Rough figures, taken from calculations and perturbed at random

4H-SiC (P63mc), Ga_Si substitutional defect adjacent to Ga occupying one Si site by approximate HSE06 -> position of the -1/-2 level above the VBM 1.34 eV
C (Fd-3m), C_i interstitial beside Mg substituting for C by approximate HSE06 (remark: Mg_C–C_i(+2) has rearranged away from the named sites; Mg_C–C_i(+1) has rearranged away from the named sites) -> +2/+1 level, VBM-referenced 2.72 eV
wurtzite ZnO (P63mc), complex of substitutional N on the O site and the Ag-on-Zn substitution at nearest-neighbour separation by approximate HSE06 -> 0/-1 charge-state transition energy above the VBM 1.62 eV
diamond cubic Si (Fd-3m), one C atom in an interstitial position immediately neighbouring Sn occupying one Si site by approximate HSE06 -> location of ε(0/-1) above the valence band edge 1.39 eV
HfZrO4 (Pc), complex of substitutional Mg on the Hf site and the Ti-on-Hf substitution at nearest-neighbour separation, an ordered alloy by approximate HSE06 -> (-2/-3) level measured from the valence band maximum 3.49 eV
monoclinic ZrO2 (P21/c), complex of Sc on the Zr sublattice and the Ti-on-Zr substitution at nearest-neighbour separation by approximate HSE06 -> transition level above valence band (0/-1) 0.42 eV
α-Al2O3, one Y atom in place of a host Al atom directly beside the Ti-on-Al substitution by approximate HSE06 -> ε(0/-1) referenced to the valence band edge 5.19 eV
monoclinic HfO2, complex of S in place of one O atom and an extra, interstitial O atom by approximate HSE06 (remark: S_O–O_i(+4) has rearranged away from the named sites; S_O–O_i(+2) has rearranged away from the named sites) -> position of the +4/+2 level above the VBM 0.79 eV
SiGe, ordered as zinc blende (the real alloy is random), V_Si-F_i complex by approximate HSE06 (remark: v_Si–F_i(-1) can rearrange into a lower defect; v_Si–F_i(-2) can rearrange into a lower defect) -> transition level above valence band (-1/-2) 0.38 eV
wurtzite AlN, C in place of one N atom paired with Ti in place of one Al atom by approximate HSE06 (remark: C_N–Ti_Al(+4) may not be converged) -> transition level for +4/+1 relative to the VBM 0.29 eV